# Estimates from a network trained on simulations for real and hypothetical materials (not simulated directly)

[ML-r2SCAN+rVV10] Si3H14C3S2N6O8 (C2/c): Debye sound velocity v_D = 2.6 km s⁻¹
[ML-r2SCAN meta-GGA] Ca2MgPN (P-1): Debye sound velocity v_D = 4.6 km s⁻¹